Rough figures, taken from calculations and perturbed at random

According to approximate r2SCAN, Fe in interstitial configuration in the +1 charge state in bulk hexagonal BN (unpaired electrons: 3) has an activation energy for migration (within the (0 0 1) plane) of 0.24 eV.